ML estimates for materials that may not exist (not calculations).

1. IrFeGa₂(001) slab [P4/mmm]: ML-r2SCAN+rVV10 γ_surf 1.88 J m-2
2. Zr₃CoSi₃(100) slab [C2/m]: ML-r2SCAN meta-GGA γ_surf 2.19 J m-2
3. Mg₅ScIn₄Co₃(013) slab [P2/m]: ML-r2SCAN meta-GGA γ_surf 0.91 J m-2
4. FeVSe₄(111) slab [Cm]: ML-r2SCAN+rVV10 γ_surf 0.35 J m-2
5. Sr₅Rh₁₄Mg₁₀(110) slab [Fmmm]: ML-r2SCAN meta-GGA γ_surf 1.19 J m-2
6. BaSrMgTeO₆(111) slab [P4/nmm]: ML-r2SCAN+U γ_surf 1.35 J m-2
7. AgEuBi₂(112) slab [P4/nmm]: ML-r2SCAN meta-GGA γ_surf 0.59 J m-2
8. BaRe₂RhIrGe₄(101) slab [P2]: ML-r2SCAN meta-GGA γ_surf 1.17 J m-2
9. Cs₂GaP₃O₁₀(112̄0) slab [P6₃/m]: ML-r2SCAN meta-GGA γ_surf 0.47 J m-2
10. Pd₃Pb₂Te₂(011̄5) slab [R3̄m]: ML-r2SCAN meta-GGA γ_surf 0.46 J m-2
11. CNbAl₆(210) slab [P4/mmm]: ML-DFT (PBEsol) γ_surf 1.71 J m-2
12. Hf₂Pt₂SnGe(010) slab [Pm]: ML-r2SCAN meta-GGA γ_surf 1.98 J m-2